Surrogate-model predictions for known or invented materials (not first-principles results)

Compound, Space group, Method, Interband ε2 (1 eV)
CuHf6N4, "P-62m, #189", ML-r2SCAN, 37
NbCu2Te6, "C2/m, #12", ML-r2SCAN+rVV10, 22
La2RhCuGa, "P2_1/m, #11", ML-r2SCAN, 38
BaPu2Zr2PS6, P212121, ML-r2SCAN+rVV10, 5.0
La2Pd6Sb, "R-3m, #166", ML-r2SCAN, 24
IrPtAl4, P4/mmm, ML-r2SCAN, 22
La2ScSiB3Pd, "Amm2, #38", ML-r2SCAN, 26
AuMg6Al5, "Immm, #71", ML-r2SCAN, 39
Ce6Mg2VCuIr16, "R3m, #160", ML-r2SCAN, 58
AuEu2S, "P321, #150", ML-r2SCAN+rVV10, 19
Sr3MgScMn, "Imma, #74", ML-r2SCAN, 28
La2Ca6Rh, "Fm-3m, #225", ML-r2SCAN, 27
La2MgGaBi, "P4/mmm, #123", ML-r2SCAN, 25
Sc5In2F2, Imma, ML-r2SCAN, 24
BaLaY5Pd2Au6, "Cmmm, #65", ML-r2SCAN, 29
ZnGa3Ag3Pt, "P-6m2, #187", ML-r2SCAN, 48
SrRhSn, C2/m, ML-r2SCAN, 25
La5Ru3In2, "I2_13, #199", ML-r2SCAN, 29
Pd6Ag2B, "P-62m, #189", ML-r2SCAN, 33
Ba8Au3In2, Cmmm, ML-r2SCAN, 23
Hf2CuSi4, "Cmcm, #63", ML-r2SCAN, 32
La3Rh4Ga2, C2/m, ML-r2SCAN, 32
Hf2Mn, P-3m1, ML-r2SCAN, 44
Ca2CuInO, "P4/mmm, #123", ML-r2SCAN, 15
CaNiSn, "C2/m, #12", ML-r2SCAN, 26
Sr3Al2RhSn3, P-62m, ML-r2SCAN, 23
La2Ag4Zn3In, "P-4m2, #115", ML-r2SCAN, 35
RhY2Zn4, "Cmmm, #65", ML-r2SCAN, 40
Sc3Pd7Al2, "R-3m, #166", ML-r2SCAN, 36
AlPd3, "Pmmm, #47", ML-r2SCAN, 32
HfPdSi, "I4/mmm, #139", ML-r2SCAN, 26
CaZn2Bi2, P-3m1, ML-r2SCAN+rVV10, 3.8